ML estimates for possibly hypothetical materials.

[ML-HSE06 + spin-orbit coupling] In0.75Al0.25As0.75Sb0.25/In0.125Ga0.875Sb, coherently strained to (001)-oriented In0.875Ga0.125As (remark: this method failed a lab check): valence-band edge of In0.75Al0.25As0.75Sb0.25 above that of In0.125Ga0.875Sb = -0.57 eV
[ML-r2SCAN] Cu2Cr3SnS8 [R-3m]: unscreened plasma frequency = 1.57 eV
[ML-r²SCAN+U] CuGeF6 [P-1]: bulk modulus B_0 = 39.1 GPa
[an ML model of a dielectric-dependent hybrid + spin-orbit coupling] LaScO3/PbZrO3, coherently strained to (001)-oriented KTaO3 (remark: this method failed a lab check): conduction-band edge of PbZrO3 above that of LaScO3 = -2.33 eV